Q: What does ML-r²SCAN give for non-crystalline PbO-doped TiO₂ (16 mol% PbO) (remark: a learned potential made the glass)?
A: The static relative permittivity εr is 32.

Task: estimate the ML-r²SCAN result for non-crystalline Te₅₈Se₂₂Hf₂₀ (remark: a learned potential made the glass).
Answer: static relative permittivity εr 24

Task: estimate the ML-r²SCAN result for amorphous Zr54Ti46 oxide (remark: a learned potential made the glass).
Answer: static relative permittivity εr 26

Task: estimate the ML-r²SCAN result for amorphous Sc23As13Se64 (remark: a learned potential made the glass).
Answer: static relative permittivity εr 16

Q: What does ML-r²SCAN give for non-crystalline Al₂O₃-SiO₂-TiO₂ (23.8 mol% SiO₂ and 17.5 mol% TiO₂, balance Al₂O₃) (remark: a learned potential made the glass)?
A: The static relative permittivity εr is 9.

Task: estimate the ML-r²SCAN result for non-crystalline SiO₂-MgO-Al₂O₃ (24.9 mol% MgO and 3.6 mol% Al₂O₃, balance SiO₂) (remark: a learned potential made the glass).
Answer: static relative permittivity εr 5.4

Q: What does ML-r²SCAN give for non-crystalline ZrO₂-Al₂O₃-ZnO (25.6 mol% ZnO and 16.3 mol% Al₂O₃, balance ZrO₂) (remark: a learned potential made the glass)?
A: The static relative permittivity εr is 18.

Q: What does ML-r²SCAN give for non-crystalline Si₀.₉₄Zr₀.₀₆ON₀.₆₇ (remark: a learned potential made the glass)?
A: The static relative permittivity εr is 6.3.

Task: estimate the ML-r²SCAN result for non-crystalline SiO₂-Ta₂O₅-K₂O-CaO (20.9 mol% Ta₂O₅, 5.7 mol% K₂O and 5.1 mol% CaO, balance SiO₂) (remark: a learned potential made the glass).
Answer: static relative permittivity εr 8

Task: estimate the ML-r²SCAN result for non-crystalline Zr₀.₉₆Si₀.₀₄O₂ (remark: a learned potential made the glass).
Answer: static relative permittivity εr 23

Task: estimate the ML-r²SCAN result for non-crystalline Ti₀.₉₂Si₀.₀₈O₂ (remark: a learned potential made the glass).
Answer: static relative permittivity εr 27

Task: estimate the ML-r²SCAN result for amorphous Zn67Ga30In3 oxide (remark: a learned potential made the glass).
Answer: static relative permittivity εr 12

Q: What does ML-r²SCAN give for non-crystalline O₉₇Ca₃ (remark: a learned potential made the glass)?
A: The static relative permittivity εr is 8.

Task: estimate the ML-r²SCAN result for non-crystalline In₂O₃-SiO₂-SnO₂ (40.9 mol% SiO₂ and 7.6 mol% SnO₂, balance In₂O₃) (remark: a learned potential made the glass).
Answer: static relative permittivity εr 13

Q: What does ML-r²SCAN give for non-crystalline Ga₇₂Ge₁₂As₉Se₇ (remark: a learned potential made the glass)?
A: The static relative permittivity εr is 20.

Q: What does ML-r²SCAN give for non-crystalline In₂O₃-GeO₂-TiO₂-B₂O₃ (33.3 mol% In₂O₃, 18.4 mol% TiO₂ and 8.5 mol% B₂O₃, balance GeO₂) (remark: a learned potential made the glass)?
A: The static relative permittivity εr is 13.

Task: estimate the ML-r²SCAN result for non-crystalline Sn₀.₆₅Si₀.₃₅O₁.₅N₀.₃₃ (remark: a learned potential made the glass).
Answer: static relative permittivity εr 14

Q: What does ML-r²SCAN give for non-crystalline Sb₃₈Se₃₂Te₃₀ (remark: a learned potential made the glass)?
A: The static relative permittivity εr is 39.

Q: What does ML-r²SCAN give for non-crystalline SiO₂-In₂O₃-Y₂O₃ (25.2 mol% In₂O₃ and 7.3 mol% Y₂O₃, balance SiO₂) (remark: a learned potential made the glass)?
A: The static relative permittivity εr is 9.

Task: estimate the ML-r²SCAN result for non-crystalline Zr₀.₆₅Sn₀.₁₈Te₀.₁₇O₂ (remark: a learned potential made the glass).
Answer: static relative permittivity εr 20

Task: estimate the ML-r²SCAN result for non-crystalline ZrO₂/TiO₂-doped Al₂O₃ (14.3 mol% ZrO₂ and 7.1 mol% TiO₂) (remark: a learned potential made the glass).
Answer: static relative permittivity εr 10

Q: What does ML-r²SCAN give for amorphous La36Hf25Al19Si20 oxide (remark: a learned potential made the glass)?
A: The static relative permittivity εr is 16.

Q: What does ML-r²SCAN give for non-crystalline TiO₂-SrO (30 mol% SrO, balance TiO₂) (remark: a learned potential made the glass)?
A: The static relative permittivity εr is 22.

Q: What does ML-r²SCAN give for non-crystalline TeO₂-Nb₂O₅-WO₃ (28.9 mol% WO₃ and 15.6 mol% Nb₂O₅, balance TeO₂) (remark: a learned potential made the glass)?
A: The static relative permittivity εr is 23.